1. BaGe2 [Pnma], As on Ge's site, in the growth that favours it most: ML-r²SCAN with HSE06 band edges (remark: further charges may be stable) defect formation enthalpy with the Fermi energy at midgap 0.45 eV
2. glassy Sb$_7$Te$_{80}$S$_{13}$: ML-r²SCAN with HSE06's shift (remark: a learned potential made the glass; this method failed a lab check) estimated Tauc gap energy E$_T$ 0.51 eV